formula & symmetry & case & functional & result \\
\hline
ZnBaSSe & P6₃mc & calculated at 300 K & ML-r²SCAN & lattice contribution to thermal conductivity in the isotopically pure limit 1.79 W/(m·K) \\
BaPaNbO6 & P312 & at 300 K & ML-r2SCAN+U & lattice contribution to thermal conductivity in the isotopically pure limit 2.56 W/(m·K) \\
Ba₂ZnInB₃O₉ & P-1 & calculated at 300 K & ML-r²SCAN & lattice contribution to thermal conductivity in the isotopically pure limit 2.63 W/(m·K) \\
Egyptian blue & P4/ncc & calculated at 300 K & ML-r²SCAN & lattice contribution to thermal conductivity in the isotopically pure limit 1.88 W/(m·K) \\
thorium oxytelluride & P4/nmm & calculated at 300 K & ML-r2SCAN+rVV10 & lattice contribution to thermal conductivity in the isotopically pure limit 6.2 W/(m·K) \\
NdSmH2O2 & P42/m & at 300 K & ML-r²SCAN & lattice contribution to thermal conductivity in the isotopically pure limit 12.3 W/(m·K) \\
Ac2N2 & Immm & - & ML-r²SCAN & lattice contribution to the thermal conductivity at 300 K (directional average, single isotope per element, r2SCAN + BTE) 8.3 W/(m·K) \\
Al₂Zn₂Se₅ & P2₁ & temperature: 300 & ML-r²SCAN & lattice contribution to the thermal conductivity at 300 K (directional average, single isotope per element, r2SCAN + BTE) 6.5 W/(m·K) \\
CsRh3S5 & C2/m & temperature: 300 & ML-r2SCAN+rVV10 & lattice contribution to the thermal conductivity at 300 K (directional average, single isotope per element, r2SCAN + BTE) 4.7 W/(m·K) \\
Zn₄RbAsP₂ & R-3m & calculated at 300 K & ML-r²SCAN & lattice contribution to thermal conductivity in the isotopically pure limit 1.55 W/(m·K) \\
Zn₃BaO₄ & Cm & - & ML-r²SCAN & lattice contribution to the thermal conductivity at 300 K (directional average, single isotope per element, r2SCAN + BTE) 3.4 W/(m·K) \\
CrInCdS₄ & Imma & - & ML-r²SCAN & lattice contribution to the thermal conductivity at 300 K (directional average, single isotope per element, r2SCAN + BTE) 6.7 W/(m·K) \\
Sn₃Ga₂Ca₃Te₃Se₃S₂ & R3m & temperature: 300 & ML-r2SCAN+rVV10 & lattice contribution to the thermal conductivity at 300 K (directional average, single isotope per element, r2SCAN + BTE) 1.44 W/(m·K) \\
Na3LiSiSb3Se8 & P-1 & at 300 K & ML-r²SCAN & lattice contribution to thermal conductivity in the isotopically pure limit 0.48 W/(m·K) \\
strontium metaborate & R-3 & temperature: 300 & ML-r²SCAN & lattice contribution to the thermal conductivity at 300 K (directional average, single isotope per element, r2SCAN + BTE) 1.76 W/(m·K) \\
Sc₂MnO₄ & Fd-3m & calculated at 300 K & ML-r2SCAN+U & lattice contribution to thermal conductivity in the isotopically pure limit 18.1 W/(m·K) \\
Sr4SiAs4 & P-43n & - & ML-r2SCAN+rVV10 & lattice contribution to the thermal conductivity at 300 K (directional average, single isotope per element, r2SCAN + BTE) 2.37 W/(m·K) \\
AgBaGaF6 & P-31c & at 300 K & ML-r²SCAN & lattice contribution to thermal conductivity in the isotopically pure limit 0.96 W/(m·K) \\
Cs₄KSiBiAs₂ & P2₁/m & calculated at 300 K & ML-r2SCAN+rVV10 & lattice contribution to thermal conductivity in the isotopically pure limit 0.302 W/(m·K) \\
strontium pyroborate & P2₁/c & calculated at 300 K & ML-r²SCAN & lattice contribution to thermal conductivity in the isotopically pure limit 2.40 W/(m·K) \\
Pb4TiSn2SeO13 & P21 & temperature: 300 & ML-r²SCAN & lattice contribution to the thermal conductivity at 300 K (directional average, single isotope per element, r2SCAN + BTE) 0.91 W/(m·K) \\
WFeLa₂O₆ & P2₁/c & calculated at 300 K & ML-r2SCAN+U & lattice contribution to thermal conductivity in the isotopically pure limit 3.5 W/(m·K) \\
potassium tritelluride & Pnma & calculated at 300 K & ML-r2SCAN+rVV10 & lattice contribution to thermal conductivity in the isotopically pure limit 0.53 W/(m·K) \\
Zn₄NiO₅ & P3m1 & - & ML-r²SCAN & lattice contribution to the thermal conductivity at 300 K (directional average, single isotope per element, r2SCAN + BTE) 28.0 W/(m·K) \\
K3SbSe3 & P213 & at 300 K & ML-r2SCAN+rVV10 & lattice contribution to thermal conductivity in the isotopically pure limit 0.43 W/(m·K) \\
Bi₂Ba₃F₁₂ & P1 & - & ML-r²SCAN & lattice contribution to the thermal conductivity at 300 K (directional average, single isotope per element, r2SCAN + BTE) 0.78 W/(m·K) \\
KMoP2O7 & P21/c & at 300 K & ML-r²SCAN & lattice contribution to thermal conductivity in the isotopically pure limit 1.42 W/(m·K) \\
IrGaSe₃ & R3m & temperature: 300 & ML-r2SCAN+rVV10 & lattice contribution to the thermal conductivity at 300 K (directional average, single isotope per element, r2SCAN + BTE) 21.1 W/(m·K) \\
CdHg₂Se₂S & Cmc2₁ & - & ML-r2SCAN+rVV10 & lattice contribution to the thermal conductivity at 300 K (directional average, single isotope per element, r2SCAN + BTE) 0.43 W/(m·K) \\
TiCd₃₀Se₃₂ & P-43m & calculated at 300 K & ML-r2SCAN+rVV10 & lattice contribution to thermal conductivity in the isotopically pure limit 2.73 W/(m·K) \\
TiSrSi₃O₉ & C2 & calculated at 300 K & ML-r²SCAN & lattice contribution to thermal conductivity in the isotopically pure limit 4.0 W/(m·K) \\
Ge₂Cl₃F & P-1 & calculated at 300 K & ML-r²SCAN & lattice contribution to thermal conductivity in the isotopically pure limit 0.71 W/(m·K) \\